Learned estimates of DFT results (not simulated directly):

Calculations on orthorhombic Cs5SiAs3 [Pnma, No. 62] with ML-r²SCAN+rVV10 (remark: without LO-TO splitting) yield a highest-frequency Γ mode without LO–TO splitting of 450 1/cm.
With ML-r²SCAN, we obtain for monoclinic Gd3ONSe2 [C2/m, No. 12] (remark: without LO-TO splitting) a highest-frequency Γ mode without LO–TO splitting of 605 1/cm.
With ML-r²SCAN, we obtain for rhombohedral Mn3V3Cu2Si2Ru [R3m, No. 160] (remark: without LO-TO splitting) a highest-frequency Γ mode without LO–TO splitting of 356 1/cm.
With ML-r²SCAN, we obtain for monoclinic Yb3DyZr4Nb4O24 [Cm, No. 8] (remark: without LO-TO splitting) a highest-frequency Γ mode without LO–TO splitting of 828 1/cm.